crystal; space group; theory; estimated band gap [eV]
CaNi3N3 (calcium nickel nitride); #200; ML-r2SCAN meta-GGA; 0.00